A fitted model's guesses for possibly hypothetical materials.

Rb₄Cd₂PbSn [Amm2, No. 38] / ML-r2SCAN / K_0 12.5 GPa
(101̄0) Zr₅Cu₄ surface [P6₃/mcm, No. 193] / ML-r2SCAN / E_surf 1.76 J/m^2
K2ZrSi6Se15 [P-1] / ML-HSE06 / clamped-ion dielectric permittivity ε(∞) 5.02
Nb₅Sn₄Sb₆ [P2₁2₁2, No. 18] / ML-r2SCAN / direction-averaged coefficient of linear thermal expansion (CLTE) at 300 K 9.2 ×10⁻⁶ K⁻¹
SrTi₂O₅ [Pbam, No. 55], Al_Ti defect / ML-HSE06 (remark: further charges may be stable) / E(-1/0) - E_VBM 0.95 eV
R-3m KNdTe2(10-11) on Pnma La2TiO5(001) / ML-r²SCAN+rVV10 (remark: this method failed a lab check) / interface separation energy 0.76 J/m^2
bismuth [I4₁/amd, No. 141], Cu in dilute solid solution / ML-r2SCAN / ΔH_sol (elemental solute reference) 0.98 eV
ZrB₁₂ (111)/monoclinic ZnGeO₃ (100) / ML-r²SCAN+rVV10 with HSE06 band edges (remark: this method failed a lab check) / n-type Schottky barrier height 0.29 eV
RbUO₃Br [P2₁/m, No. 11] / ML-r²SCANh / ε(0) 9.2
Hg₂CaTe₃ [Cc, No. 9] / ML-r²SCAN+rVV10 / isotopically pure average lattice thermal conductivity at 300 K (r2SCAN, BTE) 0.273 W/m-K
amorphous Al71Te24Sr5 oxide / an ML model of a learned potential / dens. 3.65 g cm⁻³
CoNi₄Al₅ [P4/mmm, No. 123] / ML-r2SCAN / shear modulus 93 GPa
(211) LiHfPtTl surface [F4̄3m, No. 216] / ML-r²SCAN+rVV10 / E_surf 1.71 J/m^2
V₃Cr₃₀Ga₂Co₈ [C2, No. 5] / ML-r2SCAN / plasma energy 1.48 eV
Ca₆Au₅In [Cmmm, No. 65] / ML-r2SCAN / predicted VBM–CBM gap 0.00 eV
Li₂Mn₅Ga₁₂Ge₅ [P3̄1m, No. 162] / ML-r2SCAN / K_0 69 GPa
HgZn₅Se₃S₃ [Pmm2, No. 25] / ML-r2SCAN / hole mass 0.66 m₀
amorphous Ca2Lu2O5 on GaN / ML-r²SCAN with hybrid band edges (remark: a learned potential made the glass; this method failed a lab check) / conduction-band offset (Ca₂Lu₂O₅ minus GaN) 1.25 eV
non-crystalline Si₀.₅₆Fe₀.₂₂B₀.₁₄Ta₀.₀₈ / ML-r2SCAN (remark: a learned potential made the glass) / formation energy per atom 0.06 eV atom⁻¹
Zr₄TaSc [Cmmm, No. 65] / ML-r2SCAN / K_0 93 GPa
CdSnAs₂ (101) deposited on YFeO₃ (100) / ML-r²SCAN+rVV10 (remark: this method failed a lab check) / interface separation energy 0.73 J/m^2
Hf2TaSn [I4mm] / ML-r²SCAN, quasi-harmonic to first order / α_V/3 at 300 K (r2SCAN) 7.6 ×10⁻⁶ K⁻¹
Ca₆Cu₃Ru₄O₆ [Im3̄, No. 204] / ML-r2SCAN / ΔH_f -1.55 eV atom⁻¹
TcRu3 on amorphous HfO2 / ML-r2SCAN (remark: a learned potential made the glass; this method failed a lab check) / effective work function 4.30 eV